Machine-learning estimates, not calculations

- α-Al2O3, iron on the aluminum site paired with lithium on the aluminum site: ML-HSE06 (remark: shallow levels aren't counted) 0/-1 charge-state transition energy above the VBM 1.5 eV
- HfZrO4 (Pc), Zn_Hf-V_Zr complex, an ordered alloy: ML-estimated HSE06 equilibrium binding energy at mid-gap -0.77 eV
- zinc-blende ZnS, La-on-Zn substitution adjacent to a vacancy left by a missing Zn atom: estimated HSE06 complex binding energy with E_F at the valence band's top 0.5 eV
- Pt, B_Pt + V_Pt complex, fcc: ML-estimated r2SCAN energy barrier for diffusion (excluding formation) 0.84 eV
- bixbyite In2O3, Mg on In's site next to Na on In's site: surrogate HSE06 (remark: shallow levels aren't counted) depth of the 0/-1 level below the CBM 1.52 eV
- ZrO2 (P42/nmc), vacancy-mediated Cl_O (V_O partner) with charge +3, tetragonal: surrogate r2SCAN migration barrier 1.39 eV
- SiGe, ordered as zinc blende (the real alloy is random), 1NN complex of the S_Si substitutional defect with the P_Si substitutional defect: ML-HSE06 energy released by the reaction P_Si(+1) + S_Si(0) + e⁻ → P_Si–S_Si(0) 0.35 eV
- zinc-blende CdTe, Ag on the Cd site next to Be substituting for Cd: ML-estimated HSE06 pair binding energy for a Fermi level at mid-gap 0.05 eV
- α-quartz SiO2, nearest-neighbor pair of potassium at a silicon site and carbon on the oxygen site: ML-estimated HSE06 complex binding energy for total charge +2 8.33 eV
- wurtzite BeO, +1 state of interstitially diffusing Y: ML-predicted r2SCAN migration barrier 1.32 eV
- β-Si3N4, As on N's site next to As on Si's site: ML-HSE06 fixed-charge binding energy for As_N(0) + As_Si(-3) → As_N–As_Si(-3) 1.47 eV
- β-Ga2O3, As on Ga's site next to C on O's site: surrogate HSE06 energy released by the reaction As_Ga(0) + C_O(0) → As_Ga–C_O(0) 1.74 eV